Machine-learning estimates, not calculations

1. 4H-SiC, Si vacancy adjacent to F on the Si sublattice: estimated HSE06 (remark: shallow levels aren't counted) -2/-3 level, VBM-referenced 2.71 eV
2. β-Ga2O3, nearest-neighbor pair of an O atom at an interstitial site and a vacancy on the Ga site: ML-HSE06 (remark: shallow levels aren't counted) 0/-1 ionization level above the VBM 1.78 eV
3. rock-salt MgO, Ca_Mg substitutional defect as a nearest neighbour of one Ni atom in place of a host Mg atom: ML-estimated HSE06 (remark: shallow levels aren't counted) energy of the +1/0 transition above the valence band top 1.34 eV
4. silicon, interstitial Co next to interstitial Si: ML-estimated HSE06 (remark: shallow levels aren't counted) ε(+1/0) referenced to the valence band edge 0.56 eV
5. monoclinic ZrO2 (P21/c), nearest-neighbor pair of a carbon atom at an interstitial site and yttrium at a zirconium site: estimated HSE06 (remark: shallow levels aren't counted) -1/-2 level, VBM-referenced 3.79 eV
6. diamond (C), O-on-C substitution and Ga at a site normally held by C side by side: estimated HSE06 (remark: shallow levels aren't counted) thermodynamic charge transition level (0/-1) from the valence band 3.05 eV
7. monoclinic HfO2 (P21/c), Al on Hf's site next to interstitial Cu: ML-HSE06 (remark: shallow levels aren't counted) ε(0/-2) above the valence band maximum 5.15 eV
8. hexagonal GeO2, F_O-Mn_i pair: ML-HSE06 (remark: shallow levels aren't counted) ε(0/-1) above the valence band maximum 5.37 eV